Surrogate-model predictions

We ran estimated HSE06 hybrid DFT on scandium at the silicon position next to phosphorus at the silicon position in quartz (SiO2) (P3221) and found that its binding energy (positive if they attract) (P_Si(+1) + Sc_Si(-1) → P_Si–Sc_Si(0)) is 1.51 eV. We ran estimated HSE06 hybrid DFT on magnesium at the zirconium position next to calcium at the hafnium position in monoclinic ordered Hf0.5Zr0.5O2 (Pc) (atomically ordered alloy) and found that its binding energy (positive if they attract) (between neutral defects) is 1.3 eV. When silicon at the oxygen position next to bromine at the oxygen position in β-Ga2O3 is calculated with ML-HSE06 hybrid DFT, the binding energy (positive if they attract) (Br_O(+1) + Si_O(+4) → Br_O–Si_O(+5)) is -0.87 eV. We ran estimated HSE06 hybrid DFT on sulfur at the oxygen position next to fluorine at the oxygen position in monoclinic ZrO2 (P21/c) and found that its binding energy (positive if they attract) (Fermi level at the conduction band's bottom) is 0.37 eV. We ran ML-estimated HSE06 hybrid DFT on the hydrogen interstitial next to lithium at the hafnium position in baddeleyite-type HfO2 and found that its binding energy (positive if they attract) (Li_Hf(-3) + H_i(-1) → Li_Hf–H_i(-4)) is -0.28 eV. We ran estimated HSE06 hybrid DFT on Al on Zn's site next to interstitial N in InGaZnO4 (P2/m) (an ordered alloy) and found that its binding energy (positive if they attract) (Al_Zn(+1) + N_i(-1) → Al_Zn–N_i(0)) is 0.96 eV. When antimony at the boron position next to hafnium at the boron position in h-BN is calculated with ML-predicted HSE06 hybrid DFT, the binding energy (positive if they attract) (Hf_B(+1) + Sb_B(0) → Hf_B–Sb_B(+1)) is 0.68 eV. When the cobalt interstitial next to molybdenum at the indium position in bixbyite In2O3 is calculated with ML-HSE06 hybrid DFT, the binding energy (positive if they attract) (Fermi level at the conduction band's bottom) is -0.09 eV.